Surrogate-model predictions

Formula, Theory, Remark, Result
tetragonal V3B2(110) covered by TaN(10-10) (P-62m), estimated r2SCAN+rVV10, -, interface separation energy 4.92 J/m2
cubic CeO2(111) covered by rhombohedral Bi(0001), estimated r2SCAN+rVV10, this method failed a lab check: work of separation, interface separation energy 0.44 J/m2
cubic Th(100) covered by monoclinic Nb2Se3(10-1), estimated r2SCAN+rVV10, -, interface separation energy 1.81 J/m2
VC(001) (rock salt type) with an Al3Sc(111) overlayer, estimated r2SCAN+rVV10, "this method has passed no lab check, and failed one on pairs that react", work of interfacial separation per unit area 2.25 J/m2
orthorhombic NiGe(011) covered by cubic TmMg(100), estimated r2SCAN+rVV10, -, interface separation energy 3.27 J/m2
tetragonal NbAs(101) covered by tetragonal MoSi2(101), estimated r2SCAN+rVV10, -, interface separation energy 2.71 J/m2
orthorhombic Ba2In2O5(100) covered by cubic AlSb(100), estimated r2SCAN+rVV10, -, interface separation energy 4.1 J/m2
P-3m1 TiTe2(0001) on Cmcm SrSn(001), estimated r2SCAN+rVV10, -, interface separation energy 0.65 J/m2
hexagonal MoSe2(0001) covered by hexagonal ZrNi3(0001), estimated r2SCAN+rVV10, this method failed a lab check: work of separation, interface separation energy 1.12 J/m2
cubic Mo(110) covered by trigonal Ti2O(01-11), estimated r2SCAN+rVV10, -, interface separation energy 3.86 J/m2
cubic YPt2(100) covered by cubic TmMg(110), estimated r2SCAN+rVV10, -, interface separation energy 3.34 J/m2
P6422 TaSi2(10-11) on P-3m1 SrZn2P2(0001), estimated r2SCAN+rVV10, this method failed a lab check: work of separation, interface separation energy 1.54 J/m2
LaGaO3(120) (orthorhombic perovskite type) with a Ca(001) overlayer, estimated r2SCAN+rVV10, this method failed a lab check: a work of adhesion's change between two substrates, work of interfacial separation per unit area 1.79 J/m2
tetragonal Zr3Te(110) covered by orthorhombic Cu3Sn(001), estimated r2SCAN+rVV10, -, interface separation energy 3.22 J/m2
rhombohedral CaCN2(11-20) covered by rhombohedral CaSnF6(01-12), estimated r2SCAN+rVV10, -, interface separation energy 0.98 J/m2
trigonal BaZnO2(10-10) covered by monoclinic Ba3As14(011), estimated r2SCAN+rVV10, -, interface separation energy 0.63 J/m2
cubic Fe(100) covered by cubic SrTl(111), estimated r2SCAN+rVV10, -, interface separation energy 1.92 J/m2
cubic Cs(111) covered by cubic PdCu3(111), estimated r2SCAN+rVV10, -, interface separation energy 0.95 J/m2
orthorhombic Cr3C(010) covered by cubic CoGa(110), estimated r2SCAN+rVV10, -, interface separation energy 4.68 J/m2
rhombohedral Ba2NF(01-12) covered by hexagonal ScTe(10-10), estimated r2SCAN+rVV10, this method failed a lab check: work of separation, interface separation energy 0.41 J/m2
monoclinic MgWO4(010) covered by tetragonal NbIr(101), estimated r2SCAN+rVV10, this method failed a lab check: work of separation, interface separation energy 1.45 J/m2
Pnma SrZrO3(001) on Fm-3m RbF(100), estimated r2SCAN+rVV10, -, interface separation energy 0.67 J/m2
cubic NbN(100) covered by cubic TbMg(111), estimated r2SCAN+rVV10, -, interface separation energy 2.11 J/m2
I4/mmm VNi3(112) on I4/mmm SrO2(001), estimated r2SCAN+rVV10, this method failed a lab check: work of separation, interface separation energy 4.19 J/m2